A machine-learned model estimated all of the following values to approximate the stated functional; they are not calculations or measurements. Some random noise has been added.

The ML-DFT (r2SCAN) segregation energy for fluorine at an interstitial site at the junction of Yb and Ge (110) (remark: an idealized interface) is about -3.6 eV.
In the case of a defect pair of a ruthenium interstitial and a copper interstitial in wurtzite GaN, the binding energy (positive if they attract) (between neutral defects) from ML-hybrid DFT (HSE06) is 0.9 eV.
This section concerns a pair made of Bi replacing Mg and Sb replacing O in rock-salt magnesium oxide, whose binding energy (> 0 is attractive) for neutral defects in ML-hybrid DFT (HSE06) is 4.41 eV.
Applied to a single lithium interstitial sitting between the AuCu3 film and the Si (001) surface (remark: an idealized interface), ML-DFT (r2SCAN) gives the dopant segregation energy (positive if the dopant prefers the semiconductor interior to every interface site) as -0.6 eV.
Question: For an interface between Re and Ge (110) containing one vanadium atom in an interstitial position (remark: an idealized interface), what is the segregation energy (best interface site versus semiconductor bulk, negative values favour pile-up) in ML-DFT (r2SCAN)? Answer: -3.1 eV.
Entry for Zn (0001) bonded to W2C (101) (ζ-Fe2N type) with 3.5 chlorine atoms per square nanometre in between (remark: this method has passed no lab check, and failed one on pairs that react): ML-r2SCAN+rVV10 relaxed separation work = about 1.16 J m-2.
Q: What is the ML-DFT (r2SCAN) bulk-to-interface segregation energy for an interface between TaPt2 and Si (001) containing substitutional beryllium on the Si site (remark: an idealized interface)? A: about -1.49 eV.
Density functional theory with ML-hybrid DFT (HSE06) puts the binding energy (positive if they attract) (between neutral defects) for the complex formed by Au in an interstitial position and a Ni substitutional on Ge in zincblende SiGe (#216, ordered alloy structure) at about 2.0 eV.
Note on the In (101)/YAlO3 (100) (orthorhombic perovskite type) interface with silicon at a dose of 7.9e14 cm^-2 (remark: not checked against measurements): relaxed work of separation with ML-DFT (r2SCAN) is 1.0 J m-2.
ML-DFT (r2SCAN) predicts the work of separation after relaxation for CuAu (101) in contact with NaF (001) (rock salt type) across an interface containing 11.2 atoms of magnesium per square nanometre (remark: not checked against measurements) to be 0.2 J m-2.
ML-hybrid DFT (HSE06) predicts the E_bind for neutral defects (positive means attraction) for a defect pair of a substitutional Zn dopant and a substitutional W dopant in Ge to be -0.4 eV.
The ML-hybrid DFT (HSE06) stepwise interstitial binding energy for a single iron interstitial held at the vacancy-centred SiV cluster in diamond-cubic Ge (Fd-3m) (remark: all defects neutral) is 4.04 eV.
[ML-DFT (r2SCAN)] The segregation energy (minimum dopant energy over interface sites minus its energy within the semiconductor) for substitutional arsenic on the Ge site at the interface of Rh on Ge (001) (remark: an idealized interface) is -1.35 eV.
